Learned estimates of DFT results for real and hypothetical materials.

[ML-DFT-r2SCAN] (100) orthorhombic yttrium nickelate perovskite surface: directionally averaged tensile surface stress = 1.3 N/m
[ML-DFT-r2SCAN] orthorhombic Fe₄H₂InLa₂Pt₂ [Pmmn]: ν = 0.33